Estimates, from a fitted model

# ML-estimated characteristic Debye temperature [K]; ML-estimated bulk modulus [GPa]; ML-estimated thermal conductivity [W/(m K)]; ML-estimated average atomic volume [Å³]; ML-estimated formation enthalpy [eV/atom]
Sr₀.₉Ca₀.₁Cd₂Sb₂ | 196 42.0 1.46 29.9 -0.55
TiZrSi | 470 132 24.1 17.50 -0.85
TaBCo₂ | 449 284 8.0 10.81 -0.45
Ir₀.₅₈Rh₀.₃₆Se₁.₈S₀.₂ | 252 113 2.81 18.54 -0.45
cubic TaAg₂Ir (Fm3̄m) | 240 190 27.3 16.03 -0.04
Ni₁₉Si₁₂ | 465 187 20.1 11.37 -0.49
YMn₂O₄ | 479 144 3.31 11.76 -2.74
Ba₂LaO₄ | 296 80 1.31 19.29 -3.13
Al₃Hf₀.₃₅Y₀.₆₅ | 465 88 29.5 18.73 -0.46
cubic CsSb₂ (Fd3̄m) | 137 17.9 0.83 42.0 -0.42
Re₅PbP | 254 243 9.1 15.88 0.05
Mn0.5Pd0.5Ta3 | 290 222 12.3 16.81 -0.13
Er₃Al₂GeMo | 317 90 6.7 21.0 -0.61
V₀.₈₉Ta₀.₁₁ | 339 165 20.3 14.30 -0.06
ReRu4Ge3 | 346 232 9.4 13.98 -0.24
rhombohedral Ca₃ZnPtO₆ (R3̄c) | 438 141 1.78 12.22 -2.36
CeNbSb₃ | 219 83 4.72 25.5 -0.75
HfNbTaTiZr | 187 114 14.7 19.86 -0.07
EuAu | 149 47.6 14.9 27.5 -0.84
Cr₀.₈Zn₀.₂ | 519 149 12.2 12.55 0.04
EuTaN₂O | 424 212 5.9 12.50 -2.02
Co₂AgSb₂ | 289 109 17.9 17.30 -0.09
NiB2 | 743 241 49.6 7.75 -0.15
GdSi₂Rh | 327 131 17.8 17.46 -0.94